Estimates from a network trained on simulations for real and hypothetical materials (not first-principles results).

tetragonal SrLi4P3 [P4/mmm, #123]; ML-r²SCAN; real permittivity ε′ at 633 nm 5.1
orthorhombic S9CuZn2 [Fmm2, #42]; ML-r²SCAN; real permittivity ε′ at 633 nm 4.1
tetragonal MnFe6CoRhPt [P4mm, #99]; ML-r²SCAN; real permittivity ε′ at 633 nm -1.6
cubic titanium monoantimonide [Fm-3m, #225]; ML-r²SCAN+rVV10; real permittivity ε′ at 633 nm 6.7